At the ML-r²SCAN with HSE06 band edges level, K on the F site in K<sub>2</sub>CdZnF<sub>6</sub> (space group Fm-3m) (remark: further charges may be stable) shows an acceptor ionization energy (0/−1) of 5.03 eV.
According to ML-r²SCAN with HSE06 band edges, Zn on the Te site in Sr<sub>2</sub>Li<sub>2</sub>ZnTe<sub>2</sub>O<sub>10</sub> (space group C2/m) (remark: further charges may be stable) has an acceptor ionization energy (0/−1) of 1.26 eV.
At the ML-r²SCAN+rVV10 with HSE06 band edges level, Si on the Te site in Cu<sub>2</sub>SiTe<sub>3</sub> (space group Cc) (remark: further charges may be stable) shows an acceptor ionization energy (0/−1) of 0.03 eV.
According to ML-DD-RSH-CAM, a Li substitutional on N in SnTaO<sub>2</sub>N (space group P2<sub>1</sub>) (remark: further charges may be stable) has an acceptor ionization energy (0/−1) of 1.93 eV.
According to ML-r²SCAN with HSE06 band edges, a Ge substitutional on P in zinc diphosphide (ZnP<sub>2</sub>) (space group P2<sub>1</sub>/c) (remark: further charges may be stable) has an acceptor ionization energy (0/−1) of 0.87 eV.
According to ML-hybrid DFT (HSE06), C on N's site in Ca3VN3 (space group Cmcm) (remark: further charges may be stable) has an acceptor ionization energy (0/−1) of 0.82 eV.
At the ML-hybrid DFT (HSE06) level, a S substitutional on Se in Sr<sub>32</sub>Se<sub>31</sub> (space group Pm-3m) (remark: further charges may be stable) shows an acceptor ionization energy (0/−1) of 1.91 eV.
According to ML-r²SCAN with HSE06 band edges, an Ag-site vacancy in Ag<sub>3</sub>NbSe<sub>2</sub>O<sub>2</sub> (space group Cmm2) (remark: further charges may be stable) has an acceptor ionization energy (0/−1) of 0.14 eV.